## IrGe/ZnO(10-10)
ML-r2SCAN with HSE06 band edges results
remark: this method failed a lab check
n-type SBH: 0.01 eV

## MgF2(100) [P4_2/mnm] grown on ZnO(10-10) [P6_3mc]
ML-r2SCAN+rVV10 results
remark: this method failed a lab check
separation work: 0.84 J/m²

## CaCr2(P2O7)2(01-1) surface (P-1, triclinic), from the bulk band edges
ML-r2SCAN+U results
valence band maximum below the vacuum level: 7.33 eV

## C7H7NO5S (P-1)
ML-r2SCAN+rVV10 results
remark: without LO-TO splitting
highest Γ-point phonon frequency: 3293 cm-1

## Na7Li2LaPb2Se8 (R-3m)
ML-HSE results
estimated energy band gap: 2.65 eV

## HgGe2AsH8Br3 (I2_12_12_1, orthorhombic)
ML-r2SCAN+rVV10 results
G: 4.79 GPa

## Li5Ag3Pd2 (P2_12_12_1, orthorhombic)
ML-GGA-PBEsol results
G: 21.4 GPa

## CuAsO3 (C2/m, monoclinic)
ML-r²SCAN results
G: 40.3 GPa

## VSb2Se5S (C2, monoclinic), at 300 K
ML-r2SCAN+rVV10 results
lattice thermal conductivity without isotope scattering: 1.71 W m-1 K-1

## Sr3SnH2 (Cmcm), (221) surface
ML-r²SCAN results
valence band maximum below the vacuum level: 2.83 eV

## PrMg2(111) [Fd-3m]/CdTe(110) [F-43m] contact
ML-r2SCAN+rVV10 with HSE06 band edges results
remark: this method failed a lab check; 4f levels left out
n-type SBH: 0.05 eV

## In0.5Ga0.5P/Si0.875Ge0.0625Sn0.0625 on Si0.875Sn0.125(001)
ML-HSE06 with spin–orbit coupling results
remark: this method failed a lab check
valence band offset ΔE_v (positive if lower in Si0.875Ge0.0625Sn0.0625): -0.32 eV

## Cu3VSe4(100) [P-43m]/CaMg2Bi2(0001) [P-3m1] interface
ML-r2SCAN+rVV10 with HSE06 band edges results
valence band offset ΔE_v (positive if lower in CaMg2Bi2): -1.86 eV

## DyZr15TaBi9C5(101) surface (P-1, triclinic)
an ML model of the study of adsorption in HSE06 (starting from r2SCAN+rVV10's structures) results
E_ad of O using HSE06: -2.59 eV

## AlN(10−10) (wurtzite type)–Co(0001) interface
ML-r2SCAN+rVV10 with HSE06 band edges results
n-type SBH: 3.05 eV

## ScPt/β-Ga2O3(-201)
ML-r²SCAN results
interfacial energy: -3.09 J/m²

## ZrNi3/3C-SiC(110)
ML-r²SCAN results
interfacial energy: 1.77 J/m²

## F-43m LuNiSb(100) on R-3m Ge4As2Te7(0001)
ML-r2SCAN+rVV10 results
remark: this method failed a lab check
separation work: 1.22 J/m²

## La2Rh5P2 (P4/mmm, tetragonal)
ML-r²SCAN results
E_form: -0.97 eV/atom

## Fm-3m TiN(100) on Pnma YScO3(001)
ML-r2SCAN+rVV10 with HSE06 band edges results
remark: this method failed a lab check
n-type SBH: 2.35 eV

## CaMgC2N4 (Cm)
an ML model of a calculation of effective masses (r2SCAN on HSE06's structure, without spin-orbit coupling) results
average effective mass of holes: 1.86 m_e

## P3221 SiO2(10-10) on P-3m1 HfS2(0001)
ML-r2SCAN+rVV10 with HSE06 band edges results
valence band offset ΔE_v (positive if lower in HfS2): -3.04 eV

## GeF2(100) [P2_12_12_1] grown on SnO2(110) [P4_2/mnm]
ML-r2SCAN+rVV10 results
remark: this method failed a lab check
separation work: 1.06 J/m²

## ML SnSe contacted by Cu(110)
ML-r2SCAN+rVV10 with HSE06 band edges results
remark: this method failed a lab check
n-type SBH: 0.56 eV